According to ML-G0W0 with spin-orbit coupling, Na3Sc3PuS8 (space group R-3m) has a predicted VBM–CBM gap of 2.2 eV.
At the ML-r2SCAN+rVV10 with HSE06 band edges level, Au(001) on CaF2(111) (fluorite structure) shows an electron injection barrier of 4.6 eV.
According to ML-DFT (r2SCAN), a dilute Au solute in Cu has a solution energy relative to the elemental solute of 0.1 eV.
At the ML-r2SCAN+rVV10 level, v_S× in S₄AsSe₃ (space group I4/mmm) (S-rich) shows a formation energy of -0.1 eV.
According to ML-DFT (r2SCAN), a dilute Sn solute in Ir (space group Fm-3m) has a solution energy relative to the elemental solute of 0.6 eV.
At the ML-DFT (r2SCAN) level, BaPbBi₂(BO₃)₄ (space group P-1) shows a shear modulus G of 34 GPa.
According to ML-r2SCAN+rVV10, a film of Al₃Sc(111) on Nb-terminated NbB₂(0001) (remark: this method failed a lab check) has a work of interfacial separation per unit area of 4.0 J/m².
At the ML-r2SCAN+rVV10 with HSE06 band edges level, v_Ca in CaZnSe₂ (space group P3m1) (in the growth that favours it most) (remark: further charges may be stable) shows an E_form (EF at midgap) of 0.9 eV.